Sr2MgWN4 in #59 by ML-r²SCAN (remark: without LO-TO splitting) -> top zone-centre optical mode 942 cm-1
NaLiPbO2 in #2 by ML-r²SCAN -> ε(0) 10.8
Ce3Ti4Ge2N10 in #164 by ML-GGA-PBEsol -> bulk resistivity at room temperature 68 μΩ-cm
Ca5La6Sc4Te20 in #14, (11-1) facet by ML-r²SCAN+rVV10 -> γ_surf 0.65 J/m²
Mo2C (111) covered by Tl (0001) by ML-r²SCAN+rVV10 (remark: this method failed a lab check) -> W_sep 1.94 J/m²
CuCdZnAlTe4 in #82, at 300 K by ML-r²SCAN -> κ_lat without phonon-isotope scattering 6.3 W m⁻¹ K⁻¹
Sb12MoO33 in P1 by ML-r²SCAN -> electron band mass 0.39 mₑ
Zr5ZnPb3 in P63/mcm, (10-12) surface by ML-r²SCAN -> γ_surf 1.48 J/m²